crystal, space group, functional, remark, predicted bandgap energy [eV]
YGe3N5, P213, ML-HSE06, -, 3.54
CdZn2O3, "Cc, No. 9", ML-HSEsol, -, 1.70
K2MgBr4, "R3, No. 146", ML-DD-r²SCANH with spin-orbit coupling, -, 7.07
C12H8Bi2N8O6, "C2/c, No. 15", ML-HSE06, -, 3.39
AgMgInSe3, "C2221, No. 20", ML-HSE06, -, 1.68
Th6PdBa4, "Cmcm, No. 63", ML-HSE06, -, 0.00
Al2Te2Se, "Cc, No. 9", ML-HSE06, -, 2.59
Cs2NpO2Br4, C2/m, ML-HSE06, -, 2.90
Cs2CdVS4, "Fddd, No. 70", ML-HSE06, -, 2.12
Cs15Na7PrSc7F46, "Fm-3m, No. 225", ML-DD-r²SCANH with spin-orbit coupling, 4f levels left out, 11.26
Sn2TaO2N3, Cmcm, ML-DD-r²SCANH with spin-orbit coupling, -, 2.88
RbAl4CN3, "Cmcm, No. 63", ML-HSE06, -, 3.14